Learned estimates of DFT results for real and hypothetical materials (not calculations)

Formula & Space group & System & Method & Remark & Result \\
\hline
NaBe5N4 & R3m & - & ML-r2SCAN & - & estimated bandgap energy 0.00 eV \\
Ga2Te3 & R3m & - & ML-GW (G0W0 from r2SCAN) & - & estimated bandgap energy 1.09 eV \\
Fddd TiSi2(111) on P-4m2 CdZnTe2(100) [zincblende (110)], fit 3 & - & - & ML-r2SCAN+rVV10 with HSE06 band edges & this method failed a lab check & n-type Schottky barrier 0.70 eV \\
ordered CaTe0.5S0.5 & R3m & - & ML-r2SCAN and r2SCAN+rVV10 & - & static relative permittivity 6.9 \\
amorphous HfO2–Fe3Sc interface & - & - & ML-r2SCAN & a learned potential made the glass & unrelaxed W_sep 3.42 J/m^2 \\
PdSn4Te4 & P-43m & neutral Sn vacancy, Sn-rich & ML-r2SCAN & - & formation energy E_f 0.29 eV \\
C15H9Br3N2O2 & P1 & - & ML-r2SCAN+rVV10 & - & B_0 13.1 GPa \\
LiCu3Zr2O6 & C2/m & - & ML-r2SCAN & - & shear modulus of elasticity 35.6 GPa \\
Al2Co3O8 & P63mc & - & ML-r2SCAN & - & B_0 224 GPa \\
a-Se44As12Te36S8 & - & - & ML-r2SCAN+D3 & a learned potential made the glass & formation energy E_f 0.06 eV/atom \\
AgY3Te4 & P-4m2 & - & ML-r2SCAN+rVV10 & - & ΔH_f -1.37 eV/atom \\
SrCl4 & P-1 & - & ML-r2SCAN & - & shear modulus of elasticity 6.1 GPa \\